* Na3Sr2US6 in C2/m: ML-r2SCAN+rVV10 predicted energy gap 1.55 eV
* Y2S in P-3m1: ML-r2SCAN+rVV10 enthalpy of formation -1.52 eV per atom
* K5AuP2 in P6_3/mmc, K-site Ba: ML-DFT-HSE06 (remark: further charges may be stable) (0/+) charge transition level above the VBM 1.15 eV
* amorphous Si60Ta24Al16 oxide: ML-DFT-r2SCAN (remark: a learned potential made the glass) formation energy per atom -2.94 eV per atom
* Cd2SnGeP4 in I-4, Ge-site Ga: ML-r2SCAN with HSE06 band edges (remark: further charges may be stable) (−/0) charge transition level above the VBM 0.02 eV
* CaSnSeS in Pmm2: ML-r2SCAN+rVV10 electron effective mass m* 0.181 m_e
* MnAsO3 in R3c: ML-HSE06, on the structure from r2SCAN high-frequency dielectric constant ε_∞ 3.86
* Cu2SnAsSe4 in P1: ML-DFT-r2SCAN enthalpy of formation -0.21 eV per atom
* glassy Co0.61Hf0.21Nb0.1Mo0.08: ML-DFT-r2SCAN (remark: a learned potential made the glass) gravimetric density 10.79 g/cm³
* ZrSe5 in Cmcm: ML-r2SCAN+D4 shear elastic modulus 13.4 GPa
* amorphous Zn38Si27Sn18W17 oxide: ML-r2SCAN+rVV10 (remark: a learned potential made the glass) elastic modulus (E) 74 GPa
* V2As3Se in P4mm: ML-r2SCAN+rVV10 shear elastic modulus 77 GPa
* amorphous Sb67In24Ga9 oxide: ML-r2SCAN+rVV10 (remark: a learned potential made the glass) gravimetric density 6.15 g/cm³
* GaN(10-10)–TaNi2 interface: ML-r2SCAN with HSE06 band edges (remark: this method failed a lab check) n-SBH 0.85 eV
* interface between Os3Pt and a-HfO2, interfacial oxygen 4.5 nm⁻²: ML-DFT-r2SCAN (remark: a learned potential made the glass; this method failed a lab check) gate electrode EWF 5.27 eV
* Al0.1875Ga0.8125As/Al0.25Ga0.75As0.375P0.625 on GaAs(110): ML-HSE06+SOC (remark: this method failed a lab check) ΔE_v (Al0.1875Ga0.8125As relative to Al0.25Ga0.75As0.375P0.625) 0.24 eV